Task: estimate the ML-DFT-r2SCAN result for ZrAu₃Ge₂ [No. 194].
Answer: interband ε2 at 2 eV 25.2

Q: What does ML-DFT-r2SCAN give for Hf₂AsRhCu₂Al₂ [No. 115]?
A: The interband ε2 at 2 eV is 16.1.

Q: What does ML-DFT-r2SCAN give for La₂Cu₄ZnGa₃ [No. 115]?
A: The interband ε2 at 2 eV is 14.0.

Task: estimate the ML-DFT-r2SCAN result for Sc₂NiSi₃ [No. 191].
Answer: interband ε2 at 2 eV 22.0

Task: estimate the ML-DFT-r2SCAN result for GaAg₃ [No. 194].
Answer: interband ε2 at 2 eV 11.3

Q: What does ML-DFT-r2SCAN give for BaTa₂₁Al₂Ni₃₁Ir₇ [No. 187]?
A: The interband ε2 at 2 eV is 23.6.

Task: estimate the ML-DFT-r2SCAN result for PdScRhAu [No. 38].
Answer: interband ε2 at 2 eV 26.5

Task: estimate the ML-DFT-r2SCAN result for Sc₆RuZn₃ [No. 11].
Answer: interband ε2 at 2 eV 18.0

Q: What does ML-DFT-r2SCAN give for TiFe2Pt8 [C2/m]?
A: The interband ε2 at 2 eV is 35.0.

Q: What does ML-DFT-r2SCAN give for ZrLa2Au3 [P6/mmm]?
A: The interband ε2 at 2 eV is 16.0.

Task: estimate the ML-DFT-r2SCAN result for La₉MgGe₇IrPd₁₂ [No. 139].
Answer: interband ε2 at 2 eV 14.1

Q: What does ML-DFT-r2SCAN give for LaNb₄₂Al₇Bi₁₅ [No. 12]?
A: The interband ε2 at 2 eV is 25.0.

Task: estimate the ML-DFT-r2SCAN result for Mg2Ir5AlB2 [P4/mbm].
Answer: interband ε2 at 2 eV 12.0

Task: estimate the ML-DFT-r2SCAN result for TiPtGa [No. 194].
Answer: interband ε2 at 2 eV 20.9

Q: What does ML-DFT-r2SCAN give for HfMg₃ZnIn₅ [No. 123]?
A: The interband ε2 at 2 eV is 28.6.

Task: estimate the ML-DFT-r2SCAN result for HoZn₆Sb [No. 12].
Answer: interband ε2 at 2 eV 33.6

Q: What does ML-DFT-r2SCAN give for LaGa₂Si₂Ni₄ [No. 123]?
A: The interband ε2 at 2 eV is 14.4.

Q: What does ML-DFT-r2SCAN give for V6MgGa [Pm-3]?
A: The interband ε2 at 2 eV is 26.6.

Task: estimate the ML-DFT-r2SCAN result for Ni₄GaGe [No. 12].
Answer: interband ε2 at 2 eV 12.3

Q: What does ML-r2SCAN+rVV10 give for Pt₃In₂Sb [No. 63]?
A: The interband ε2 at 2 eV is 12.7.

Q: What does ML-DFT-r2SCAN give for LaMg₈Ni₄ [No. 139]?
A: The interband ε2 at 2 eV is 18.7.

Q: What does ML-DFT-r2SCAN give for Y₃Hf₁₆BiF₂ [No. 47]?
A: The interband ε2 at 2 eV is 20.5.

Task: estimate the ML-DFT-r2SCAN result for TiNiZnPt [I-4m2].
Answer: interband ε2 at 2 eV 27.9

Q: What does ML-r2SCAN+rVV10 give for SbAs2 [P-3m1]?
A: The interband ε2 at 2 eV is 29.3.